amorphous SiO2/HfO2 with an oxide layer of 50% B and 50% W, at 10.9×10¹⁴ cations/cm²
functional: ML-DFT (r2SCAN)
remark: a learned potential made the glass; this method failed a lab check; the HfO2 is largely crystalline
threshold shift: -0.211 V

a-SiO2/(Li,Ti)Ox/a-HfO2 (Li:Ti = 50:50 in the interlayer)
functional: ML-DFT (r2SCAN)
remark: a learned potential made the glass; this method failed a lab check; the HfO2 is largely crystalline
threshold shift: -0.628 V

amorphous SiO2/HfO2 with an oxide layer of 75% Sr and 25% Sm
functional: ML-DFT (r2SCAN)
remark: a learned potential made the glass; this method failed a lab check; the HfO2 is largely crystalline
threshold shift: -1.026 V

amorphous SiO2/HfO2 with an oxide layer of 50% Mo and 50% Tm, at 3.6×10¹⁴ cations/cm²
functional: ML-DFT (r2SCAN)
remark: a learned potential made the glass; this method failed a lab check; the HfO2 is largely crystalline
threshold shift: -0.130 V

amorphous SiO2–HfO2 dielectric stack whose Be–La–O interlayer contains 10.9×10¹⁴ cations per square centimetre (50% Be and 50% La)
functional: ML-DFT (r2SCAN)
remark: a learned potential made the glass; this method failed a lab check; the HfO2 is largely crystalline
threshold shift: -0.354 V

a-SiO2/(Al,Hg)Ox/a-HfO2 (Al:Hg = 50:50 in the interlayer)
functional: ML-DFT (r2SCAN)
remark: a learned potential made the glass; this method failed a lab check; the HfO2 is largely crystalline
threshold shift: -0.457 V

amorphous SiO2/HfO2 with an oxide layer of 75% P and 25% Rb
functional: ML-DFT (r2SCAN)
remark: a learned potential made the glass; this method failed a lab check; the HfO2 is largely crystalline
threshold shift: -0.977 V

a-SiO2/(Lu,Ag)Ox/a-HfO2 (Lu:Ag = 75:25 in the interlayer)
functional: ML-DFT (r2SCAN)
remark: a learned potential made the glass; this method failed a lab check; the HfO2 is largely crystalline
threshold shift: -0.592 V

amorphous SiO2/HfO2 with an oxide layer of 75% Ti and 25% Bi
functional: ML-DFT (r2SCAN)
remark: a learned potential made the glass; this method failed a lab check; the HfO2 is largely crystalline
threshold shift: -0.265 V

a-SiO2/(Sc,Nd)Ox/a-HfO2 (Sc:Nd = 50:50 in the interlayer)
functional: ML-DFT (r2SCAN)
remark: a learned potential made the glass; this method failed a lab check; the HfO2 is largely crystalline
threshold shift: -0.377 V

amorphous SiO2/HfO2 with an oxide layer of 75% Ba and 25% Tc
functional: ML-DFT (r2SCAN)
remark: a learned potential made the glass; this method failed a lab check; the HfO2 is largely crystalline
threshold shift: -1.055 V

amorphous SiO2/HfO2 with a dipole layer of Sc oxide (10.9×10¹⁴ cations/cm²)
functional: ML-DFT (r2SCAN)
remark: a learned potential made the glass; this method failed a lab check; the HfO2 is largely crystalline
threshold shift: -0.118 V

a-SiO2/(Ba,Ra)Ox/a-HfO2 (Ba:Ra = 50:50 in the interlayer)
functional: ML-DFT (r2SCAN)
remark: a learned potential made the glass; this method failed a lab check; the HfO2 is largely crystalline
threshold shift: -1.271 V

amorphous SiO2/HfO2 with a dipole layer of In oxide (3.6×10¹⁴ cations/cm²)
functional: ML-DFT (r2SCAN)
remark: a learned potential made the glass; this method failed a lab check; the HfO2 is largely crystalline
threshold shift: -0.168 V

amorphous SiO2/HfO2 with a dipole layer of U oxide (10.9×10¹⁴ cations/cm²)
functional: ML-DFT (r2SCAN)
remark: a learned potential made the glass; this method failed a lab check; the HfO2 is largely crystalline
threshold shift: -0.257 V

a-SiO2/(Sr,Dy)Ox/a-HfO2 (Sr:Dy = 75:25 in the interlayer)
functional: ML-DFT (r2SCAN)
remark: a learned potential made the glass; this method failed a lab check; the HfO2 is largely crystalline
threshold shift: -1.004 V

amorphous SiO2/HfO2 with an oxide layer of 50% Be and 50% Th
functional: ML-DFT (r2SCAN)
remark: a learned potential made the glass; this method failed a lab check; the HfO2 is largely crystalline
threshold shift: -0.206 V

a-SiO2/(U,Ta)Ox/a-HfO2 (U:Ta = 75:25 in the interlayer)
functional: ML-DFT (r2SCAN)
remark: a learned potential made the glass; this method failed a lab check; the HfO2 is largely crystalline
threshold shift: -0.260 V

a-SiO2/(Pm,Zr)Ox/a-HfO2 (Pm:Zr = 50:50 in the interlayer)
functional: ML-DFT (r2SCAN)
remark: a learned potential made the glass; this method failed a lab check; the HfO2 is largely crystalline
threshold shift: -0.329 V

a-SiO2/(Sr,Ga)Ox/a-HfO2 (Sr:Ga = 75:25 in the interlayer)
functional: ML-DFT (r2SCAN)
remark: a learned potential made the glass; this method failed a lab check; the HfO2 is largely crystalline
threshold shift: -0.889 V

amorphous SiO2/HfO2 with an oxide layer of 75% Yb and 25% Th
functional: ML-DFT (r2SCAN)
remark: a learned potential made the glass; this method failed a lab check; the HfO2 is largely crystalline
threshold shift: -0.271 V

a-SiO2/(La,Tl)Ox/a-HfO2 (La:Tl = 50:50 in the interlayer)
functional: ML-DFT (r2SCAN)
remark: a learned potential made the glass; this method failed a lab check; the HfO2 is largely crystalline
threshold shift: -0.916 V

a-SiO2/(Ho,Mg)Ox/a-HfO2 (Ho:Mg = 75:25 in the interlayer)
functional: ML-DFT (r2SCAN)
remark: a learned potential made the glass; this method failed a lab check; the HfO2 is largely crystalline
threshold shift: -0.348 V

a-SiO2/(Dy,Cs)Ox/a-HfO2 (Dy:Cs = 75:25 in the interlayer)
functional: ML-DFT (r2SCAN)
remark: a learned potential made the glass; this method failed a lab check; the HfO2 is largely crystalline
threshold shift: -0.740 V

amorphous SiO2/HfO2 with an oxide layer of 50% Ra and 50% Mg, at 10.9×10¹⁴ cations/cm²
functional: ML-DFT (r2SCAN)
remark: a learned potential made the glass; this method failed a lab check; the HfO2 is largely crystalline
threshold shift: -0.813 V

amorphous SiO2/HfO2 with an oxide layer of 75% La and 25% Ac
functional: ML-DFT (r2SCAN)
remark: a learned potential made the glass; this method failed a lab check; the HfO2 is largely crystalline
threshold shift: -0.637 V

amorphous SiO2/HfO2 with an oxide layer of 50% Po and 50% Zr
functional: ML-DFT (r2SCAN)
remark: a learned potential made the glass; this method failed a lab check; the HfO2 is largely crystalline
threshold shift: -0.679 V

a-SiO2/(Dy,Ta)Ox/a-HfO2 (Dy:Ta = 75:25 in the interlayer)
functional: ML-DFT (r2SCAN)
remark: a learned potential made the glass; this method failed a lab check; the HfO2 is largely crystalline
threshold shift: -0.268 V

a-SiO2/(Ac,Tl)Ox/a-HfO2 (Ac:Tl = 50:50 in the interlayer)
functional: ML-DFT (r2SCAN)
remark: a learned potential made the glass; this method failed a lab check; the HfO2 is largely crystalline
threshold shift: -0.909 V

amorphous SiO2/HfO2 with a dipole layer of Hg oxide (3.6×10¹⁴ cations/cm²)
functional: ML-DFT (r2SCAN)
remark: a learned potential made the glass; this method failed a lab check; the HfO2 is largely crystalline
threshold shift: -0.661 V

a-SiO2/BiO_x/a-HfO2
functional: ML-DFT (r2SCAN)
remark: a learned potential made the glass; this method failed a lab check; the HfO2 is largely crystalline
threshold shift: -0.719 V